CsK7Sc4Cl16 (P3c1), at 300 K
functional: ML-r2SCAN+U
frequency below which phonons contribute 90% of κ<sub>L</sub>: 97 1/cm

trigonal Al<sub>2</sub>Ba<sub>2</sub>Ge<sub>2</sub>H<sub>3</sub>P<sub>2</sub> (P3m1), 300 K
functional: ML-r²SCAN
frequency below which phonons contribute 90% of κ<sub>L</sub>: 126 1/cm

Cu3GeSe3Al (P21), at 300 K
functional: ML-r²SCAN
frequency below which phonons contribute 90% of κ<sub>L</sub>: 61.1 1/cm

CdVOSe (P63mc), at 300 K
functional: ML-r²SCAN
frequency below which phonons contribute 90% of κ<sub>L</sub>: 165 1/cm

tetragonal O<sub>4</sub>PmTa (I4<sub>1</sub>md), 300 K
functional: ML-r²SCAN
frequency below which phonons contribute 90% of κ<sub>L</sub>: 242 1/cm

monoclinic S<sub>4</sub>TeZr (P2/m), 300 K
functional: ML-r2SCAN+rVV10
frequency below which phonons contribute 90% of κ<sub>L</sub>: 126 1/cm

rhombohedral La<sub>6</sub>O<sub>12</sub>Te (R-3), 300 K
functional: ML-r²SCAN
frequency below which phonons contribute 90% of κ<sub>L</sub>: 125 1/cm

tetragonal AuCd<sub>2</sub>GaTe<sub>4</sub> (I-42m), 300 K
functional: ML-r2SCAN+rVV10
frequency below which phonons contribute 90% of κ<sub>L</sub>: 79 1/cm

ZnMnIn4Se8 (Cm), at 300 K
functional: ML-r2SCAN+rVV10
frequency below which phonons contribute 90% of κ<sub>L</sub>: 62.2 1/cm

tetragonal HO<sub>7</sub>Si<sub>2</sub>Sr<sub>2</sub> (P-42<sub>1</sub>m), 300 K
functional: ML-r²SCAN
frequency below which phonons contribute 90% of κ<sub>L</sub>: 163 1/cm

tetragonal AlC<sub>2</sub>KN<sub>4</sub> (P-4n2), 300 K
functional: ML-r²SCAN
frequency below which phonons contribute 90% of κ<sub>L</sub>: 275 1/cm

hexagonal AlFeLa<sub>3</sub>Se<sub>7</sub> (P6<sub>3</sub>), 300 K
functional: ML-r²SCAN
frequency below which phonons contribute 90% of κ<sub>L</sub>: 105 1/cm

cubic Hf<sub>3</sub>Se<sub>8</sub>Si (P-43m), 300 K
functional: ML-r²SCAN
frequency below which phonons contribute 90% of κ<sub>L</sub>: 74.2 1/cm

orthorhombic K<sub>2</sub>S (Pnma), 300 K
functional: ML-r2SCAN+rVV10
frequency below which phonons contribute 90% of κ<sub>L</sub>: 138 1/cm

orthorhombic AuNaSe (Cmcm), 300 K
functional: ML-r2SCAN+rVV10
frequency below which phonons contribute 90% of κ<sub>L</sub>: 99 1/cm

triclinic Br<sub>9</sub>Fe<sub>2</sub>Rb<sub>3</sub> (P-1), 300 K
functional: ML-r2SCAN+U+rVV10
frequency below which phonons contribute 90% of κ<sub>L</sub>: 88 1/cm